Within ML-r²SCAN, Ti6Y3P2 (Im-3m) is found to have a shear modulus of 50 GPa.
Within ML-r²SCAN+rVV10 with HSE06 band edges, Sb on the Si site (Sb_Si) in chalcopyrite ZnSiSb2 (remark: further charges may be stable) is found to have a transition level above valence band (+1/0) of 0.78 eV.
IrMnTiSr (R3) was studied in ML-r²SCAN, where its bulk modulus equals 65 GPa.
Within ML-r²SCAN, CuPt3Zr2 (P4mm) is found to have a plasma frequency of 4.43 eV.
Within ML-r²SCAN with HSE06 band edges, Sr incorporated on the Cu sublattice (Sr_Cu) in WCu2O4 (P-1) (at the allowed chemical potentials that minimize its formation energy) (remark: further charges may be stable) is found to have a formation energy with Fermi level in mid gap of 1.91 eV.
The (010) surface plane of La4SiN2 (Cmcm) was studied in ML-r²SCAN, where its work function equals 2.51 eV.
Within ML-r²SCAN, Ti4Ra3BaO12 (P4/mmm) is found to have a hole mass of 1.87 m_e.
Within ML-HSE06 + spin-orbit coupling, Ga0.75In0.25Sb/Ga0.625Al0.375As on In0.15Ga0.85As(001) (remark: this method failed a lab check) is found to have a hole barrier from the first layer into the second of 1.35 eV.
double-layer YTe3 was studied in ML-r²SCAN+rVV10 (remark: this method failed a lab check), where its work of separation equals 0.380 J/m².
Within ML-HSE, N on Se's site in RhPSe (P213) (remark: further charges may be stable) is found to have a transition level above valence band (0/-1) of 0.41 eV.
single-layer BiOI/CoSi2 (111) was studied in ML-r²SCAN+rVV10, where its unrelaxed work of separation equals 0.28 J/m².
In0.125Al0.75Ga0.125N/Al0.875Ga0.125N on Al0.8125Ga0.1875N(0001) was studied in ML-HSE06 + spin-orbit coupling (remark: this method failed a lab check), where its electron barrier from the first layer into the second equals 0.78 eV.